compound & space group & case & theory & remark & result \\
\hline
Cu4Si & I4/m, tetragonal & (110) surface & ML-RPBE & - & adsorption energy of S by RPBE -0.98 eV \\
Cd2Hf3S8 & P4332, cubic & - & ML-r²SCAN+rVV10 & - & energy of formation -1.48 eV/atom \\
Zn3Se2S & Cc, monoclinic & Zn-site Ni & ML-HSE06 & further charges may be stable & transition level above valence band (+1/0) 0.01 eV \\
Sn0.03125Si0.96875/AlSb0.125As0.875 heterojunction, coherently strained to (001)-oriented Si0.84375Ge0.15625 & - & - & ML-HSE06 + spin-orbit coupling & this method failed a lab check & electron barrier from the first layer into the second 0.16 eV \\
Be3Hf/a-HfSiO4 & - & - & ML-r2SCAN & a learned potential made the glass & unrelaxed work of separation 2.55 J/m² \\
Pb(001) on a fluorite-type SrF2(110) substrate & - & - & ML-r²SCAN+rVV10 with HSE06 band edges & - & electron barrier 4.14 eV \\
cubic FeSi(110)/orthorhombic BaTiO3(100) & - & - & ML-r²SCAN+rVV10 with HSE06 band edges & - & valence offset (film less substrate) 2.54 eV \\
K2NiF6 & R-3m, rhombohedral & temperature: 300 & ML-r2SCAN & - & mean lattice thermal conductivity with one isotope of each element at 300 K by the Boltzmann equation in r2SCAN 1.05 W/(m K) \\
Ga2AsP & R3m, rhombohedral & Ga-site Si & ML-HSE06 & further charges may be stable & transition level above valence band (+1/0) 1.85 eV \\
a-Si-Mg-Y-O-N (cation ratio Si:Mg:Y = 59:28:13, N/(N+O) = 0.36) & - & - & ML-r2SCAN & a learned potential made the glass & formation energy -2.33 eV/atom \\
tetragonal Ga2AsP(001) [zincblende (100)] contacted by cubic SrHg(110) & - & - & ML-r²SCAN+rVV10 with HSE06 band edges & this method failed a lab check & electron barrier 1.00 eV \\
YScO3 & P21/m & Cl on O's site & ML-HSE06 & further charges may be stable & transition level above valence band (+1/0) 4.70 eV \\
Zr3Ni/a-HfO2 & - & - & ML-r2SCAN & a learned potential made the glass & unrelaxed work of separation 3.54 J/m² \\
Fe–Nb–Co–B metallic glass (47 at.% Fe, 17 at.% Nb, 14 at.% Co and 22 at.% B) & - & - & ML-r2SCAN & a learned potential made the glass; the modulus is about 15% above a fully relaxed glass's & Young's modulus 176 GPa \\
CoAg2 & Fm-3m, cubic & (111) surface & ML-RPBE & - & adsorption energy of O by RPBE 1.00 eV \\
Co3Ni on amorphous HfSiO4 & - & - & ML-r2SCAN & a learned potential made the glass; this method failed a lab check & effective work function 4.49 eV \\
RbInSnF6 & P312, trigonal & (2-1-12) surface & ML-r2SCAN & - & surface energy 0.20 J/m2 \\
BaSi2-type BaGe2 & - & - & ML-r2SCAN & without LO-TO splitting & top optical phonon 281 cm-1 \\
HfIrSiTe6 & P21/m, monoclinic & neutral Si vacancy defect, μ_Si at the Si-rich limit & ML-r²SCAN+rVV10 & - & defect formation energy 1.36 eV \\
MgIr6V4 & P-6m2, hexagonal & Ir/Mg site exchange, charge: 0 & ML-r2SCAN & - & energy to exchange two nearby atoms 1.59 eV \\
Ni2AlSi2 & P-3m1, trigonal & - & ML-r2SCAN & - & shear modulus 87 GPa \\
ZrSi contact to AlGaN2(0001) & - & - & ML-r2SCAN & - & interface energy 0.87 J/m² \\
ZrNi10Ir39Au & Pmn21, orthorhombic & Au/Ni site exchange, charge: 0 & ML-r2SCAN & - & energy to exchange two nearby atoms -0.15 eV \\
Cr2Ru2O11 & R-3m, rhombohedral & neutral Ru vacancy defect, μ_Ru at the Ru-rich limit & ML-r²SCAN+U & - & defect formation energy 7.42 eV \\